Estimates, from a fitted model

For each compound: ML-estimated forbidden gap [eV]; ML-estimated coefficient of thermal conductivity [W/(m K)]; ML-estimated rigidity [GPa]; ML-estimated melting temperature T_m [kelvins]
SnFe2Te4: 0.23 1.53 16 999
Rb3Bi1.27Sb0.73Br9: 2.35 0.277 7.1 872
P-1 Ca2BaZr3O9: 5.26 3.00 90 2623
La3AlCuTe7: 1.19 0.75 22 1405
K0.98Na0.02Co2BiO5: 1.07 2.76 43 1287
Ca6Al3.6Fe0.4B14O33: 4.03 5.7 69 1415
Ba5In4Te4Se7: 1.84 0.56 16 1226
Al0.75Tl2Ga0.25InSe4: 1.72 0.402 15 1039
La(InTe2)3: 0.69 0.52 17 1098
rhombohedral TlLa0.05Nd0.95S2 (R-3m): 2.10 1.08 24 1529
BaLa2Zn0.9Mn0.1O5: 3.78 1.71 56 1943
W5Cs4O17: 3.51 1.58 28 1149
SnAg2SrS4: 1.59 0.63 16 1168
FeTe0.98Se0.02: 0.56 3.23 20 1229
P2OsO2F14: 3.03 1.34 7.5 352
Cu0.25Ag0.75Br: 2.54 0.382 7.2 663
Zn0.98Mg0.02OP0.08: 3.26 7.6 44 1821
HgLiN: 0.77 5.5 37 953
La2S2O: 3.09 2.34 35 1960
AgTa3Te2O12: 3.65 1.32 46 1392
Ba3Sc4C3O12: 4.33 2.68 45 1744
monoclinic Pr3Si2ClO8 (C2/c): 5.89 2.08 52 1962
O0.96N0.04: 3.23 1.74 5.4 238
GaCa6P5: 1.67 2.17 30 1702